Machine-learning estimates, not calculations

{"compound": "HfZrO4", "space_group": "Pc", "system": "W-on-Zr substitution next to a single Ti atom replacing Hf, an ordered alloy", "method": "surrogate HSE06", "binding energy in the neutral charge state [eV]": 0.19}
{"compound": "orthorhombic Si2N2O", "system": "sulfur at an oxygen site beside nitrogen in place of one oxygen atom", "method": "ML-HSE06", "complex binding energy, N_O(0) + S_O(+1) → N_O–S_O(+1) [eV]": 0.94}
{"compound": "rhombohedral LaAlO3", "space_group": "R-3c", "system": "single H interstitial and one Be atom in an interstitial position side by side", "method": "surrogate HSE06", "remark": "shallow levels aren't counted", "+3/+1 charge-state transition energy above the VBM [eV]": 3.6}
{"compound": "ZrO2", "space_group": "P21/c", "system": "Co migration by the interstitial mechanism, monoclinic, charge 0", "method": "ML-r2SCAN", "migration enthalpy [eV]": 2.04}
{"compound": "TaN", "system": "Ru_N–V_N pair, WC-type", "method": "ML-r2SCAN", "activation energy for migration [eV]": 4.9}
{"compound": "wurtzite GaN", "system": "Ag_Ga-N_i pair", "method": "ML-HSE06", "binding energy (positive if they attract) (between neutral defects) [eV]": 2.87}
{"compound": "rutile GeO2", "space_group": "P42/mnm", "system": "complex of the C-on-Ge substitution and Cu at a site normally held by Ge at nearest-neighbour separation", "method": "ML-HSE06", "remark": "shallow levels aren't counted", "-2/-3 thermodynamic level (from VBM) [eV]": 2.37}
{"compound": "α-quartz SiO2", "system": "first-neighbour pair formed by one Zr atom in place of a host Si atom and a single Cu atom replacing Si", "method": "ML-predicted HSE06", "charge-conserving binding energy for Cu_Si(+1) + Zr_Si(0) → Cu_Si–Zr_Si(+1) [eV]": 0.63}
{"compound": "monoclinic HfO2", "space_group": "P21/c", "system": "Be on Hf's site next to Ca on Hf's site", "method": "ML-estimated HSE06", "binding energy associated with Be_Hf(-1) + Ca_Hf(0) → Be_Hf–Ca_Hf(-1) [eV]": 1.77}
{"compound": "c-indium(III) oxide", "system": "pair made of a substitutional gallium impurity at the indium site and an interstitial vanadium atom", "method": "ML-predicted HSE06", "complex binding energy for (Ga_In–vanadiumᵢ)• from Ga_In× + vanadiumᵢ• (positive means attraction) [eV]": 0.49}
{"compound": "InGaZnO4", "space_group": "P2/m", "system": "Al on Ga's site next to Li on In's site, an ordered alloy", "method": "ML-estimated HSE06", "binding energy of the complex formed via Al_Ga(0) + Li_In(-1) → Al_Ga–Li_In(-1) [eV]": 0.03}
{"compound": "wurtzite ZnO", "system": "I at a site normally held by O adjacent to N at an interstitial site", "method": "estimated HSE06", "binding energy (Fermi level at mid-gap) [eV]": 0.04}
{"compound": "cubic Sc2O3", "system": "Ga-on-O substitution paired with the B-on-Sc substitution at nearest-neighbour distance", "method": "surrogate HSE06", "fixed-charge binding energy (q = -1) [eV]": 2.21}
{"compound": "zinc-blende InP", "system": "Cd_In-Ga_In pair", "method": "ML-estimated HSE06", "binding energy (positive if they attract) (Cd_In(-1) + Ga_In(0) → Cd_In–Ga_In(-1)) [eV]": 0.01}
{"compound": "zinc-blende GaAs", "system": "first-neighbour pair formed by Zr substituting for Ga and a single Cl atom replacing As", "method": "ML-estimated HSE06", "binding energy evaluated at the conduction band's bottom [eV]": 0.71}
{"compound": "LiTaO3", "space_group": "R3c", "system": "W atom at an interstitial site carrying total charge +3, rhombohedral", "method": "ML-predicted r2SCAN", "diffusion barrier [eV]": 2.68}
{"compound": "zircon, ZrSiO4", "system": "Al_Si substitution next to C on the O site", "method": "estimated HSE06", "remark": "shallow levels aren't counted", "transition level for +3/+2 relative to the VBM [eV]": 2.93}
{"compound": "4H-SiC", "space_group": "P63mc", "system": "nearest-neighbour pair of the Cr_Si substitutional defect and the C_i defect", "method": "estimated HSE06", "binding energy (positive if they attract) (Cr_Si(0) + C_i(+2) → Cr_Si–C_i(+2)) [eV]": 1.29}
{"compound": "alpha-CaF2", "system": "Br on F's site next to Cu on Ca's site", "method": "ML-HSE06", "binding energy for E_F pinned at mid-gap [eV]": 1.48}
{"compound": "MgO", "space_group": "Fm-3m", "system": "Ti migration by the interstitial mechanism, rock-salt, charge +1", "method": "surrogate r2SCAN", "kinetic barrier to long-range diffusion [eV]": 0.97}
{"compound": "WSe2", "system": "Cu atom at an interstitial site in charge state 0, bulk 2H", "method": "estimated r2SCAN", "kinetic barrier to long-range diffusion [eV]": 0.77}
{"compound": "SnO2", "space_group": "P42/mnm", "system": "+3 state of Nb in interstitial configuration, rutile", "method": "estimated r2SCAN", "diffusion barrier [eV]": 1.46}
{"compound": "zinc-blende AlAs", "system": "F at an As site paired with the As vacancy", "method": "ML-HSE06", "defect-pair binding energy for F_As(0) + v_As(0) → F_As–v_As(0) [eV]": 1.1}
{"compound": "θ-Al2O3", "system": "In on Al's site next to Ti on Al's site", "method": "surrogate HSE06", "binding energy of the complex formed via In_Al(0) + Ti_Al(-1) → In_Al–Ti_Al(-1) [eV]": 0.19}